Estimates for ideal, clean interfaces

Formula  Functional  W_sep [J m-2]
orthorhombic FeAs2(010)/cubic LiZnP(110) junction  ML-estimated r2SCAN+rVV10  0.67
cubic VTc(100)/tetragonal NbP(101) junction  ML-estimated r2SCAN+rVV10  4.74